Surrogate-model predictions for possibly hypothetical materials (not calculations):

rhombohedral Pd2Te3 (space group #166), Pd–Te antisite pair, charge: 0 by ML-r2SCAN -> formation energy of a close antisite pair 1.84 eV
NbReBi3O9 (space group P21), at 300 K by ML-r2SCAN -> isotope-pure lattice thermal conductivity (LTC) 1.55 W/m·K
amorphous As72Al28 oxide by ML-r2SCAN (remark: a learned potential made the glass) -> energy of formation (E_form) -2.21 eV per atom
CsAgZrS3 (space group P212121), Cs vacancy by ML-DD-RSH-CAM (remark: further charges may be stable) -> (0/−) level relative to the valence band maximum 0.21 eV